Learned estimates of DFT results for materials that may not exist (not simulated directly)

[ML-r²SCAN] film of Mo3Ge on GaN (0001): interfacial energy = 1.82 J m⁻²
[an ML model of a dielectric-dependent hybrid with spin–orbit coupling] NaSbO3/CaZr0.75Ti0.25O3 on CaZr0.75Ti0.25O3(001) (remark: this method failed a lab check): conduction-band edge of CaZr0.75Ti0.25O3 above that of NaSbO3 = 2.27 eV
[ML-PBEsol with spin–orbit coupling] CaNbBi intermetallic (space group F-43m, No. 216): electrical resistivity at 300 K = 87 μΩ cm
[ML-HSE06] amorphous Ge30Si12Sb5S39Te14 (remark: a learned potential made the glass): estimated electronic gap not counting tail states = 1.97 eV
[ML-r²SCAN+U] VAg4N3O12 (space group P4_332, No. 212) (remark: without LO-TO splitting): highest optical phonon frequency at Γ = 1374 cm-1
[ML-r²SCAN with HSE06 band edges] ordered In0.25Al0.75P (space group P-43m, No. 215), Al_i (remark: further charges may be stable): (+/0) level relative to the valence band maximum = 2.32 eV
[an ML model of the study of a defect (r²SCAN+rVV10, against HSE06's band edges)] SrMg15Se8S8 (space group Cm, No. 8), Cl_Se (remark: further charges may be stable): ΔEf of the defect at midgap under optimal growth conditions for its formation = -0.42 eV
[ML-PBEsol with spin–orbit coupling] lanthanum iridium phosphide LaIrP (space group I4_1md, No. 109): electrical resistivity at 300 K = 116 μΩ cm
[ML-HSE06] molybdenum chromium silicide MoCr2Si6 (space group C222, No. 21), (021) surface, from the bulk band edges: VBM depth below vacuum = 4.61 eV
[ML-r²SCAN] TbNiZn intermetallic (space group P-62m, No. 189) (remark: 4f levels left out): estimated Eg = 0.00 eV
[ML-r²SCAN+U and HSE06] SrCrSn(AsO4)3 (space group R-3, No. 148): low-frequency dielectric constant = 11.2
[ML-r²SCAN] Zr4WZn3 intermetallic (space group P4/mmm, No. 123): shear modulus μ = 47.9 GPa